crystal & space group & method & max. shear d coefficient [pC/N] \\
\hline
trigonal LiScMo3O8 & P3m1 & ML-r²SCAN+U and HSE06 & 5.9 \\
trigonal LaMnVO6 & P312 & ML-r²SCAN+U and HSE06 & 15.9 \\
monoclinic CaVBa2O7 & C2 & ML-r²SCAN+U and HSE06 & 14.8 \\
Bi4O5Se & Cm & ML-r²SCAN+rVV10 and r²SCAN & 67 \\
orthorhombic Ca2Dy2NbInO9 & Cmc2_1 & ML-DFT (r2SCAN) & 9.9 \\
monoclinic ZnFeO(IO4) & Cc & ML-r²SCAN+U and HSE06 & 26.2 \\
monoclinic K6Li2Zn3Si6Se6S7 & Pm & ML-DFT (r2SCAN) & 8.5 \\
orthorhombic TeOF3 & P2_12_12_1 & ML-r²SCAN+U and HSE06 & 15.1 \\
Mn12In2Ni5O20 & Cm & ML-r²SCAN and HSE06 & 2.52 \\
CaGeSe2 & Pmc21 & ML-r²SCAN+rVV10 and r²SCAN & 33.1 \\
monoclinic Ag2CdSiTeSe3 & Cm & ML-r²SCAN+rVV10 and r²SCAN & 14.7 \\
Li3RhF6 & Pna21 & ML-r²SCAN+U and HSE06 & 4.0 \\
Cd4ZnSe5 & R3m & ML-r²SCAN+rVV10 and r²SCAN & 8.0 \\
tetragonal Ba2MnWO8 & I-4 & ML-r²SCAN+U and HSE06 & 11.2 \\
orthorhombic Gd3InTe6 & Cmc2_1 & ML-r²SCAN and HSE06 & 5.8 \\
tetragonal ZnGa2SiAs4 & I-42m & ML-DFT (r2SCAN) & 3.12 \\
cubic In3AlSb4 & P-43m & ML-r²SCAN+rVV10 and r²SCAN & 3.21 \\
monoclinic Zn2Sn2SbAs3 & C2 & ML-r²SCAN+rVV10 and r²SCAN & 2.16 \\
monoclinic Mg3Zn6Ga4Te9Se3 & P2_1 & ML-r²SCAN+rVV10 and r²SCAN & 3.4 \\
monoclinic BaZrSi2O7 & C2 & ML-DFT (r2SCAN) & 9.4 \\
orthorhombic CeMnSe2 & Pmc2_1 & ML-r²SCAN+rVV10 and r²SCAN & 12.9 \\
monoclinic K2CaNd2P2O10 & Cc & ML-r²SCAN and HSE06 & 5.3 \\
hexagonal Rb3Fe2MnO9 & P6_3mc & ML-r²SCAN+U and HSE06 & 4.9 \\
monoclinic SrTiSi2O7 & C2 & ML-DFT (r2SCAN) & 15.2 \\
orthorhombic Zn3CrN4 & Pmn2_1 & ML-DFT (r2SCAN) & 6.4 \\
hexagonal Ca3La3(AlO3)5 & P6_3mc & ML-DFT (r2SCAN) & 1.65 \\
monoclinic Ba7SrCr7RhO24 & C2 & ML-DFT (r2SCAN) & 7.2 \\
trigonal LaZrSbO6 & P312 & ML-r²SCAN+U and HSE06 & 4.7 \\
monoclinic La2Y4H9N9 & P2_1 & ML-DFT (r2SCAN) & 7.5 \\
rhombohedral Cd4MgSe5 & R3m & ML-r²SCAN+rVV10 and r²SCAN & 10.7 \\
rhombohedral Ga2CoInO6 & R3 & ML-DFT (r2SCAN) & 7.4 \\
Y6Ga2GeS14 & P3 & ML-DFT (r2SCAN) & 67 \\